AgRhS₂ in P6₃/mmc, No. 194 was studied in ML-DFT-r2SCAN, where its cohesive energy equals 3.99 eV/atom.
Cu₂AsO₂F in R3m, No. 160 was studied in ML-DFT-r2SCAN, where its cohesive energy equals 3.87 eV/atom.
Within ML-DFT-r2SCAN, Pd3AuTe3Si in R3 is found to have a cohesive energy of 3.69 eV/atom.
La6ZnBi2 in P-62m was studied in ML-r2SCAN+rVV10, where its cohesive energy equals 4.26 eV/atom.
Nb₈Te₅Pd₄I₁₅ in P4/nmm, No. 129 was studied in ML-r2SCAN+rVV10, where its cohesive energy equals 3.89 eV/atom.
La₈C₃OS₃ in R3̄m, No. 166 was studied in ML-DFT-r2SCAN, where its cohesive energy equals 5.93 eV/atom.
RbScIn₂Cl₆ in R3̄, No. 148 was studied in ML-r2SCAN+rVV10, where its cohesive energy equals 3.69 eV/atom.
AlNi₃O₆ in Immm, No. 71 was studied in ML-r2SCAN+rVV10, where its cohesive energy equals 5.20 eV/atom.
Within ML-DFT-r2SCAN, Sc₂CoCu₃Ge₄ in P4̄m2, No. 115 is found to have a cohesive energy of 4.34 eV/atom.
Within ML-DFT-r2SCAN, Nd₂Zn₇Si₃Ag₂B₈ in P3m1, No. 156 is found to have a cohesive energy of 4.18 eV/atom.
Within ML-r2SCAN+rVV10, K₂PaZr₂Se₆ in C2/m, No. 12 is found to have a cohesive energy of 4.97 eV/atom.
YCaAu4Zn2 in P4/mmm was studied in ML-DFT-r2SCAN, where its cohesive energy equals 3.46 eV/atom.
Within ML-r2SCAN+rVV10, Li6InI13 in P21 is found to have a cohesive energy of 2.48 eV/atom.
NiPd₄Ag₂ in Cmmm, No. 65 was studied in ML-DFT-r2SCAN, where its cohesive energy equals 3.83 eV/atom.
LiCaAs in P4/nmm, No. 129 was studied in ML-DFT-r2SCAN, where its cohesive energy equals 3.37 eV/atom.
Within ML-DFT-r2SCAN, SrY₂Ge₃O₁₀ in P2₁/m, No. 11 is found to have a cohesive energy of 5.87 eV/atom.